Surrogate-model predictions

When palladium on the silicon site next to the silicon vacancy in diamond cubic Si is calculated with ML-HSE06, the binding energy with the Fermi level at mid-gap is 2.93 eV.

When a single Ta atom replacing Hf paired with a single Sc atom replacing Hf at nearest-neighbour distance in monoclinic HfO2 [P21/c] is calculated with ML-estimated HSE06, the binding energy of the pair in charge state -1 is 0.06 eV.

When a nearest-neighbor pair of interstitial Cu and Cd in place of one Ge atom in quartz-type GeO2 is calculated with ML-estimated HSE06, the complex binding energy, Cd_Ge(0) + Cu_i(+2) → Cd_Ge–Cu_i(+2) is 1.11 eV.

When the first-neighbour pair formed by interstitial Cu and an extra O atom between lattice sites in α-Al2O3 is calculated with ML-HSE06, the binding energy (positive if they attract) (Cu_i(-1) + O_i(-2) → Cu_i–O_i(-3)) is 0.17 eV.